Machine-learning estimates, not calculations

A pair made of a F interstitial and O-site Cl in wurtzite zinc monoxide was studied in ML-HSE06, where its association energy (positive if bound) for Cl_O^+ + F_i^0 ⇌ (Cl_O-F_i)^+ equals 0.23 eV.

Within surrogate HSE06, a pair made of O-site S and Ga-site K in β-gallium sesquioxide is found to have an association energy (positive if bound) for K_Ga^- + S_O^4+ ⇌ (K_Ga-S_O)^3+ of 3.77 eV.

C on N's site next to W on B's site in BN in F-43m was studied in ML-HSE06, where its association energy (positive if bound) for C_N^- + W_B^+ ⇌ (C_N-W_B)^0 equals 1.46 eV.

Interstitial Li next to interstitial N in zinc-blende InP in F-43m was studied in estimated HSE06, where its association energy (positive if bound) for Li_i^+ + N_i^+ ⇌ (Li_i-N_i)^2+ equals 0.04 eV.

Within surrogate HSE06, a pair made of an O monovacancy and O-site I in tetragonal strontium titanium trioxide in I4/mcm, No. 140 is found to have an association energy (positive if bound) for E_F at midgap of 0.31 eV.

Within estimated HSE06, a pair made of Al-site Mg and Al-site Be in alpha-aluminum(III) oxide is found to have an association energy (positive if bound) for E_F at the CBM of -0.45 eV.

Within ML-predicted HSE06, Na on Hf's site next to Se on O's site in monoclinic HfO2 in P21/c is found to have an association energy (positive if bound) for Fermi level at the host's own trapped hole's level of 2.89 eV.

Within ML-estimated HSE06, Au on C's site next to interstitial Na in C in Fd-3m is found to have an association energy (positive if bound) for E_F at midgap of 2.78 eV.

A pair made of an O interstitial and Si-site Sb in quartz (silicon(IV) oxide) in P3_221, No. 154 was studied in ML-HSE06, where its association energy (positive if bound) for Sb_Si^+ + O_i^- ⇌ (Sb_Si-O_i)^0 equals 2.18 eV.

Within ML-estimated HSE06, a pair made of a Cr interstitial and Al-site Ge in w-aluminium nitride is found to have an association energy (positive if bound) for Ge_Al^+ + Cr_i^+ ⇌ (Ge_Al-Cr_i)^2+ of -0.51 eV.

A pair made of a Co interstitial and Hf-site W in hafnon (hafnium(IV) silicate) was studied in estimated HSE06, where its association energy (positive if bound) for W_Hf^3- + Co_i^- ⇌ (W_Hf-Co_i)^4- equals 1.61 eV.

Within ML-predicted HSE06, a pair made of a Fe interstitial and a C interstitial in diamond cubic elemental silicon in Fd-3m, No. 227 is found to have an association energy (positive if bound) for C_i^- + Fe_i^0 ⇌ (C_i-Fe_i)^- of 1.47 eV.

Within ML-estimated HSE06, a pair made of a Mn interstitial and a Si monovacancy in zinc-blende SiGe (long-range-ordered alloy) is found to have an association energy (positive if bound) for V_Si^0 + Mn_i^+ ⇌ (V_Si-Mn_i)^+ of 1.92 eV.

A pair made of a Mn interstitial and a Fe interstitial in 4H-carborundum was studied in surrogate HSE06, where its association energy (positive if bound) for E_F at the VBM equals -0.81 eV.

Fe on W's site next to Fe on W's site in 2H-WS2 in P63/mmc was studied in estimated HSE06, where its association energy (positive if bound) for Fe_W^0 + Fe_W^0 ⇌ (Fe_W-Fe_W)^0 equals 0.2 eV.

Within surrogate HSE06, a pair made of a N interstitial and Ga-site Lu in wurtzite gallium mononitride in P6_3mc, No. 186 is found to have an association energy (positive if bound) for Lu_Ga^0 + N_i^3+ ⇌ (Lu_Ga-N_i)^3+ of 0.21 eV.

A pair made of a Cl interstitial and an In monovacancy in cubic diindium trioxide was studied in estimated HSE06, where its association energy (positive if bound) for V_In^0 + Cl_i^+ ⇌ (V_In-Cl_i)^+ equals 1.56 eV.

Within estimated HSE06, a pair made of Be-site Y and O-site Cl in wurtzite beryllium monoxide is found to have an association energy (positive if bound) for E_F at the CBM of 2.04 eV.

A pair made of a Cr interstitial and a Be interstitial in CuAu-type GaInAs2 (long-range-ordered alloy) was studied in estimated HSE06, where its association energy (positive if bound) for Be_i^2+ + Cr_i^+ ⇌ (Be_i-Cr_i)^3+ equals -0.41 eV.

A pair made of Mo-site Nb and Mo-site As in 2H-moly disulfide in P6_3/mmc, No. 194 was studied in surrogate HSE06, where its association energy (positive if bound) for As_Mo^- + Nb_Mo^- ⇌ (As_Mo-Nb_Mo)^2- equals -0.42 eV.

C on As's site next to Sr on Ga's site in zinc-blende GaAs in F-43m was studied in ML-predicted HSE06, where its association energy (positive if bound) for E_F at midgap equals 0.03 eV.

Within estimated HSE06, Mn on Sc's site next to interstitial N in cubic Sc2O3 in Ia-3 is found to have an association energy (positive if bound) for Mn_Sc^0 + N_i^0 ⇌ (Mn_Sc-N_i)^0 of 1.08 eV.

Ga on Zn's site next to W on Zn's site in zinc-blende ZnSe in F-43m was studied in ML-HSE06, where its association energy (positive if bound) for Ga_Zn^+ + W_Zn^- ⇌ (Ga_Zn-W_Zn)^0 equals 0.45 eV.

Within ML-predicted HSE06, N on O's site next to Zr on Ga's site in InGaZnO4 in P2/m (an ordered alloy) is found to have an association energy (positive if bound) for N_O^4+ + Zr_Ga^+ ⇌ (N_O-Zr_Ga)^5+ of -1.85 eV.

A vacancy of O next to interstitial Be in rutile GeO2 in P42/mnm was studied in ML-predicted HSE06, where its association energy (positive if bound) for E_F at the VBM equals -1.2 eV.

Within ML-HSE06, Al on Ga's site next to Mg on Ga's site in zinc-blende GaP in F-43m is found to have an association energy (positive if bound) for neutral defects of 0.01 eV.

Interstitial Be next to interstitial F in monoclinic ZrO2 in P21/c was studied in ML-predicted HSE06, where its association energy (positive if bound) for Fermi level at the host's own trapped hole's level equals -0.05 eV.

Within estimated HSE06, a pair made of Hf-site K and Zr-site Ga in hafnium zirconate in Pc, No. 7 (long-range-ordered alloy) is found to have an association energy (positive if bound) for E_F at midgap of 0.06 eV.

F on Te's site next to Si on Zn's site in ZnTe in F-43m was studied in estimated HSE06, where its association energy (positive if bound) for E_F at midgap equals 1 eV.

A pair made of a Mn interstitial and Mg-site P in magnesium monoxide in Fm-3m, No. 225 was studied in ML-predicted HSE06, where its association energy (positive if bound) for E_F at the CBM equals 2.59 eV.

Within surrogate HSE06, Cl on Te's site next to interstitial F in zinc-blende CdTe in F-43m is found to have an association energy (positive if bound) for neutral defects of 1.99 eV.

A pair made of a Mn interstitial and O-site Te in cuprite red copper oxide was studied in ML-predicted HSE06, where its association energy (positive if bound) for E_F at the VBM equals -0.05 eV.